Fe$_2$MgSb$_2$Zr (#122) was studied in ML-r²SCAN, where its estimated dE_g^dir/d ln V equals -0.08 eV. BeHO$_4$P (#1) was studied in ML-r²SCAN, where its estimated dE_g^dir/d ln V equals -4.89 eV.